Surrogate-model predictions for materials that may not exist (not first-principles results):

1. NaHgBS$_{3}$ (space group Cm, no. 8), neutral $\mathrm{Vac_{Na}}$ center, under sodium-rich conditions: ML-r2SCAN meta-GGA formation energy 3.29 eV
2. Ba2BiCoSe5 (space group Pnma), neutral Bi vacancy, Bi-rich: ML-r2SCAN+rVV10 formation energy 2.38 eV
3. Y$_{2}$Hf$_{5}$N$_{3}$ (space group R-3m, no. 166), neutral $\mathrm{Vac_{N}}$ center, under nitrogen-rich conditions: ML-r2SCAN meta-GGA formation energy 4.15 eV
4. Sr$_{2}$CoIn$_{3}$ (space group P6$_{3}$/mmc, no. 194), neutral $\mathrm{Vac_{Sr}}$ center, under strontium-rich conditions: ML-r2SCAN meta-GGA formation energy 1.81 eV
5. AgCr$_{2}$Se$_{4}$ (space group P4$_{1}$, no. 76), neutral $\mathrm{Vac_{Ag}}$ center, under silver-rich conditions: ML-r2SCAN meta-GGA formation energy 0.80 eV
6. La$_{2}$O$_{2}$(O$_{2}$) (space group C2/m, no. 12), neutral $\mathrm{Vac_{O}}$ center, under oxygen-rich conditions: ML-r2SCAN meta-GGA formation energy 1.30 eV
7. Zn3MnVN4 (space group P31m), neutral N vacancy, N-rich: ML-r2SCAN meta-GGA formation energy 1.35 eV
8. Bi$_{2}$S$_{3}$ (space group R-3m, no. 166), neutral $\mathrm{Vac_{S}}$ center, under sulfur-rich conditions: ML-r2SCAN+rVV10 formation energy 1.76 eV
9. Fe$_{2}$C (space group P-31m, no. 162), neutral $\mathrm{Vac_{Fe}}$ center, under iron-rich conditions: ML-r2SCAN meta-GGA formation energy 1.44 eV
10. Pt$_{5}$CuGe (space group P4/mmm, no. 123), neutral $\mathrm{Vac_{Ge}}$ center, under germanium-rich conditions: ML-r2SCAN meta-GGA formation energy 2.80 eV
11. BaNi2 (space group P6/mmm), neutral Ba vacancy, Ba-rich: ML-r2SCAN meta-GGA formation energy 2.40 eV
12. Ca$_{4}$Se$_{3}$S (space group P-43m, no. 215), neutral $\mathrm{Vac_{Ca}}$ center, under calcium-rich conditions: ML-r2SCAN+rVV10 formation energy 6.83 eV
13. Sr$_{3}$TiMn$_{3}$Sn$_{2}$O$_{15}$ (space group I4/mmm, no. 139), neutral $\mathrm{Vac_{O}}$ center, under oxygen-rich conditions: ML-r2SCAN meta-GGA formation energy 2.07 eV
14. Zn4Lu6O13 (space group Iba2), neutral O vacancy, O-rich: ML-r2SCAN meta-GGA formation energy 4.57 eV
15. In$_{4}$SnSe$_{4}$ (space group Pa-3, no. 205), neutral $\mathrm{Vac_{Se}}$ center, under selenium-rich conditions: ML-r2SCAN meta-GGA formation energy 2.34 eV
16. SrGe2O5 (space group P43), neutral Ge vacancy, Ge-rich: ML-r2SCAN+U formation energy 8.55 eV
17. TiGe2N4 (space group Fd-3m), neutral N vacancy, N-rich: ML-r2SCAN meta-GGA formation energy 2.79 eV
18. Mg2PtAg (space group P4/mmm), neutral Ag vacancy, Ag-rich: ML-r2SCAN meta-GGA formation energy 0.56 eV
19. Ba4AgTi3O12 (space group Im-3m), neutral O vacancy, O-rich: ML-r2SCAN meta-GGA formation energy -0.10 eV
20. ordoñezite (ZnSb$_{2}$O$_{6}$), neutral $\mathrm{Vac_{O}}$ center, under oxygen-rich conditions: ML-r2SCAN+U formation energy 3.68 eV
21. NaLiAs (space group P4/nmm, no. 129), neutral $\mathrm{Vac_{As}}$ center, under arsenic-rich conditions: ML-r2SCAN+rVV10 formation energy 1.22 eV
22. Zr$_{2}$B$_{5}$ (space group P2$_{1}$/c, no. 14), neutral $\mathrm{Vac_{Zr}}$ center, under zirconium-rich conditions: ML-r2SCAN meta-GGA formation energy 4.55 eV
23. Sr$_{2}$Mg$_{2}$Zn$_{2}$B$_{3}$As$_{4}$P$_{3}$ (space group P-1, no. 2), neutral $\mathrm{Vac_{P}}$ center, under phosphorus-rich conditions: ML-r2SCAN meta-GGA formation energy 3.79 eV
24. BaRh$_{2}$Sn (space group P6$_{3}$/mmc, no. 194), neutral $\mathrm{Vac_{Ba}}$ center, under barium-rich conditions: ML-r2SCAN meta-GGA formation energy 3.36 eV
25. GaSi$_{64}$ (space group P-43m, no. 215), neutral $\mathrm{Vac_{Si}}$ center, under silicon-rich conditions: ML-r2SCAN meta-GGA formation energy 2.12 eV
26. Mn$_{2}$(PO$_{4}$)N (space group Pna2$_{1}$, no. 33), neutral $\mathrm{Vac_{O}}$ center, under oxygen-rich conditions: ML-r2SCAN+U formation energy 4.46 eV
27. La3Ni2In2Ge4 (space group Immm), neutral In vacancy, In-rich: ML-r2SCAN meta-GGA formation energy 1.15 eV
28. Mg2ScO2(BO3) (space group Pbam), neutral O vacancy, O-rich: ML-r2SCAN meta-GGA formation energy 6.78 eV
29. La$_{2}$O$_{3}$ (space group C2/m, no. 12), neutral $\mathrm{Vac_{O}}$ center, under oxygen-rich conditions: ML-r2SCAN meta-GGA formation energy 6.54 eV
30. HfZrMoAu (space group P4mm, no. 99), neutral $\mathrm{Vac_{Au}}$ center, under gold-rich conditions: ML-r2SCAN meta-GGA formation energy 2.03 eV
31. Ac$_{2}$Ge$_{2}$O$_{7}$ (space group Fd-3m, no. 227), neutral $\mathrm{Vac_{O}}$ center, under oxygen-rich conditions: ML-r2SCAN meta-GGA formation energy 4.68 eV
32. LaPdGeN (space group P4/nmm, no. 129), neutral $\mathrm{Vac_{N}}$ center, under nitrogen-rich conditions: ML-r2SCAN meta-GGA formation energy 1.94 eV